Machine-learning estimates, not calculations

According to estimated HSE06, the Cl_i defect directly beside the Be interstitial in wurtzite AlN has a charge-neutral pair binding energy of 1.46 eV. At the surrogate HSE06 level, La on Hf's site next to Na on Hf's site in Hf0.5Zr0.5O2 in hafnia's polar orthorhombic form, with Hf and Zr in alternate (001) planes shows a pair binding energy for a Fermi level at the conduction band's bottom of -0.34 eV. At the surrogate HSE06 level, a complex of B on the Al site and Ca substituting for Al in sapphire (Al2O3) shows a complex binding energy with E_F at the valence band's top of 0.25 eV. At the ML-HSE06 level, the Al-on-C substitution immediately neighbouring Ge on the Si sublattice in 4H-SiC shows a defect-pair binding energy for Al_C(0) + Ge_Si(0) → Al_C–Ge_Si(0) of 0.14 eV. According to ML-estimated HSE06, the F interstitial directly beside the Mn interstitial in diamond cubic Si (Fd-3m) has a binding energy of the pair in charge state +2 of 0.39 eV. According to ML-HSE06, the nearest-neighbour pair of a single Re atom replacing Hf and Mg at a site normally held by Hf in monoclinic HfO2 has a binding energy of the -2 complex of 0.13 eV. At the ML-estimated HSE06 level, a single Nb atom replacing Ga and one Si atom in place of a host Ga atom on neighbouring sites in wurtzite GaN shows a neutral binding energy of 0.13 eV. At the ML-estimated HSE06 level, a F_O substitution next to substitutional selenium on the oxygen sublattice in α-quartz SiO2 shows a binding energy in the neutral charge state of 0.64 eV. At the ML-HSE06 level, Cl on O's site next to a vacancy of O in rhombohedral LaAlO3 shows a binding energy for Cl_O(+1) + v_O(0) → Cl_O–v_O(+1) of 0.25 eV.